Values estimated by a neural network.

According to ML-HSE06 + SOC, the junction between Cd$_{0.0625}$Mg$_{0.9375}$Se$_{0.6875}$Te$_{0.3125}$ and In$_{0.8125}$Ga$_{0.1875}$P$_{0.5}$Sb$_{0.5}$, strained to GaSb (110) has an estimated band gap of Cd$_{0.0625}$Mg$_{0.9375}$Se$_{0.6875}$Te$_{0.3125}$ of 2.79 eV.

According to ML-HSE06 + SOC, the junction between In$_{0.625}$Ga$_{0.375}$As$_{0.875}$P$_{0.125}$ and In$_x$Ga$_{1-x}$As (x = 0.4375), strained to In$_{0.5625}$Ga$_{0.4375}$As (110) has an estimated band gap of In$_{0.625}$Ga$_{0.375}$As$_{0.875}$P$_{0.125}$ of 0.65 eV.

At the ML-HSE06 + SOC level, the junction between GaAs and In$_{0.1875}$Al$_{0.125}$Ga$_{0.6875}$As$_{0.8125}$P$_{0.1875}$, strained to In$_{0.125}$Ga$_{0.875}$As (001) shows an estimated band gap of GaAs of 1.18 eV.

At the ML-HSE06 + SOC level, the junction between AlAs$_{0.5}$P$_{0.3125}$Sb$_{0.1875}$ and In$_x$Ga$_{1-x}$As (x = 0.625), strained to AlAs$_{0.625}$Sb$_{0.375}$ (001) shows an estimated band gap of AlAs$_{0.5}$P$_{0.3125}$Sb$_{0.1875}$ of 1.43 eV.

At the ML-HSE06 + SOC level, the junction between AlAs$_{1-x}$P$_x$ (x = 0.375) and AlAs$_{1-x}$P$_x$ (x = 0.3125), strained to AlAs$_{0.375}$P$_{0.625}$ (001) shows an estimated band gap of AlAs$_{0.625}$P$_{0.375}$ of 1.96 eV.

At the ML-HSE06 + SOC level, the junction between In$_x$Ga$_{1-x}$Sb (x = 0.125) and Al$_x$Ga$_{1-x}$Sb (x = 0.25), strained to In$_{0.125}$Al$_{0.875}$Sb (001) shows an estimated band gap of In$_{0.125}$Ga$_{0.875}$Sb of 0.313 eV.

According to ML-HSE06 + SOC, the junction between Si$_{1-x}$Ge$_x$ (x = 0.28125) and Si$_{1-x}$Ge$_x$ (x = 0.25), strained to GaAs (001) has an estimated band gap of Si$_{0.71875}$Ge$_{0.28125}$ of 0.75 eV.

At the ML-HSE06 + SOC level, Zn0.6875Cd0.3125S0.8125Te0.1875/In0.875Al0.125P on InP(001) shows an estimated band gap of Zn$_{0.6875}$Cd$_{0.3125}$S$_{0.8125}$Te$_{0.1875}$ of 1.78 eV.

At the ML-HSE06 + SOC level, In0.5625Al0.1875Ga0.25As/InAs0.9375Sb0.0625 on InP(001) shows an estimated band gap of In$_{0.5625}$Al$_{0.1875}$Ga$_{0.25}$As of 0.89 eV.

At the ML-HSE06 + SOC level, the junction between InAs$_{1-x}$P$_x$ (x = 0.3125) and In$_x$Al$_{1-x}$Sb (x = 0.125), strained to InAs (001) shows an estimated band gap of InAs$_{0.6875}$P$_{0.3125}$ of 0.513 eV.

According to ML-HSE06 + SOC, In0.6875Al0.3125Sb/ZnSe0.4375Te0.5625 on InAs(001) has an estimated band gap of In$_{0.6875}$Al$_{0.3125}$Sb of 0.66 eV.

At the ML-HSE06 + SOC level, the junction between In$_{0.5625}$Ga$_{0.4375}$As$_{0.875}$P$_{0.125}$ and ZnS$_{1-x}$Se$_x$ (x = 0.0625), strained to InP (001) shows an estimated band gap of In$_{0.5625}$Ga$_{0.4375}$As$_{0.875}$P$_{0.125}$ of 0.73 eV.

According to ML-HSE06 + SOC, the junction between Si$_{1-x}$Ge$_x$ (x = 0.78125) and Si$_{1-x}$Ge$_x$ (x = 0.9375), strained to Si$_{0.25}$Ge$_{0.75}$ (001) has an estimated band gap of Si$_{0.21875}$Ge$_{0.78125}$ of 0.91 eV.

At the ML-HSE06 + SOC level, the junction between Al$_x$Ga$_{1-x}$Sb (x = 0.5) and In$_{0.0625}$Ga$_{0.9375}$As$_{0.25}$Sb$_{0.75}$, strained to GaSb (110) shows an estimated band gap of Al$_{0.5}$Ga$_{0.5}$Sb of 1.15 eV.

At the ML-HSE06 + SOC level, the junction between In$_x$Al$_{1-x}$As (x = 0.25) and AlP$_{1-x}$Sb$_x$ (x = 0.5625), strained to InP (001) shows an estimated band gap of In$_{0.25}$Al$_{0.75}$As of 1.75 eV.

According to ML-HSE06 + SOC, the junction between AlAs$_{1-x}$Sb$_x$ (x = 0.25) and ZnS$_{1-x}$Te$_x$ (x = 0.625), strained to InP (001) has an estimated band gap of AlAs$_{0.75}$Sb$_{0.25}$ of 1.53 eV.

At the ML-HSE06 + SOC level, the junction between Zn$_x$Cd$_{1-x}$Se (x = 0.875) and In$_{0.5625}$Al$_{0.3125}$Ga$_{0.125}$P, strained to GaAs (001) shows an estimated band gap of Zn$_{0.875}$Cd$_{0.125}$Se of 2.12 eV.

According to ML-HSE06 + SOC, the junction between ZnO and In$_x$Al$_{1-x}$N (x = 0.125), strained to Mg$_{0.0625}$Zn$_{0.9375}$O (0001) has an estimated band gap of ZnO of 2.52 eV.

According to ML-HSE06 + SOC, Al0.1875Ga0.8125As/MgS on GaAs(001) has an estimated band gap of Al$_{0.1875}$Ga$_{0.8125}$As of 1.57 eV.

At the ML-HSE06 + SOC level, the junction between In$_x$Al$_{1-x}$As (x = 0.8125) and In$_{0.4375}$Al$_{0.125}$Ga$_{0.4375}$As$_{0.9375}$P$_{0.0625}$, strained to InAs (001) shows an estimated band gap of In$_{0.8125}$Al$_{0.1875}$As of 0.60 eV.

According to ML-HSE06 + SOC, the junction between InP and GaP, strained to In$_{0.0625}$Al$_{0.9375}$P (001) has an estimated band gap of InP of 1.32 eV.

At the ML-HSE06 + SOC level, In0.125Ga0.875As0.8125P0.1875/Si0.9375Ge0.0625 on Si0.75Ge0.25(110) shows an estimated band gap of In$_{0.125}$Ga$_{0.875}$As$_{0.8125}$P$_{0.1875}$ of 1.05 eV.

At the ML-HSE06 + SOC level, the junction between In$_x$Ga$_{1-x}$As (x = 0.9375) and In$_x$Ga$_{1-x}$P (x = 0.9375), strained to InAs$_{0.4375}$P$_{0.5625}$ (110) shows an estimated band gap of In$_{0.9375}$Ga$_{0.0625}$As of 0.341 eV.

According to ML-HSE06 + SOC, the junction between Ge and Hg$_x$Zn$_{1-x}$S (x = 0.4375), strained to GaAs (001) has an estimated band gap of Ge of 0.74 eV.